Calculated results with some random noise added

Compound & Symmetry & System & Method & Remark & Result \\
\hline
wurtzite ZnO & - & V_Zn vacancy beside Li replacing a Zn atom & approximate HSE06 & - & 0/-1 transition level relative to the CBM (downward) 2.29 eV \\
β-Ga2O3 & - & Be_Ga-C_O complex & approximate HSE06 & - & depth of the -1/-2 level below the CBM 0.2 eV \\
polar orthorhombic HfO2 & - & Ta substituting for Hf adjacent to substitutional N on the O site & approximate HSE06 & - & energy of the +4/+3 transition below the conduction band bottom 4.6 eV \\
rutile GeO2 & P42/mnm & vacant Ge site adjacent to the F_O substitutional defect & approximate HSE06 & F_O–v_Ge(+2) can rearrange into a lower defect; the host may rearrange around F_O–v_Ge(+2); a lower state of F_O–v_Ge(+2) may be missing; F_O–v_Ge(+1) can rearrange into a lower defect; the host may rearrange around F_O–v_Ge(+1); F_O–v_Ge can rearrange into a lower defect & transition level below conduction band (+2/+1) 3.18 eV \\